crystal	symmetry	case	method	remark	result
a-Ge–Ta–Sc–O–N (22 at.% Ge, 8.8 at.% Ta, 5.9 at.% Sc, 40.5 at.% O and 22.8 at.% N)	-	-	ML-HSE	a learned potential made the glass	estimated band gap Eg including band-tail states 3.54 eV
a-Si–Ba–O–N (39.7 at.% Si, 1.7 at.% Ba, 13.5 at.% O and 45.1 at.% N)	-	-	ML-r²SCAN+rVV10	a learned potential made the glass	formation energy -1.45 eV/atom
FeMn3Zn2	R-3m, no. 166	interchange of one Fe atom and one Mn atom, charge: 0	ML-r²SCAN	-	ΔE for site exchange of a nearby atom pair -0.09 eV
Ta0.6La0.4O2.1/Si3Ge stack	-	-	ML-r²SCAN with hybrid band edges	a learned potential made the glass; this method failed a lab check	electron injection barrier 1.52 eV
AlP(110)/CdTe(110)	-	-	ML-r²SCAN+rVV10 with HSE06 band edges	-	barrier height for holes going from AlP to CdTe -0.43 eV
crystalline Ti3Al gate electrode on ZrO2, with 7 O/nm² at the interface	-	-	ML-r²SCAN	a learned potential made the glass	unrelaxed W_sep 3.68 J m⁻²
BWZn	Cmcm, no. 63	neutral zinc vacancy, Zn-rich	ML-r²SCAN	-	defect formation enthalpy ΔHf 0.32 eV
Cu2OY6	P21/c, no. 14	-	ML-r²SCAN	-	intraband plasma frequency 1.49 eV
Rh3Ru8ScW2Zr2(211) surface	Fd-3m, no. 227	-	ML-r²SCAN	-	surface energy γ 2.70 J m⁻²
ordered Sn0.5Ge0.5Se2	P-42c, no. 112	-	ML-r²SCAN and r²SCAN+rVV10	-	ion-clamped dielectric constant 7.17
Cd-doped Co at 550 K	-	-	ML-r²SCAN	-	ΔG_seg (bulk → GB) -0.68 eV
TiSi gate electrode on HfO2	-	-	ML-r²SCAN	a learned potential made the glass	unrelaxed W_sep 2.34 J m⁻²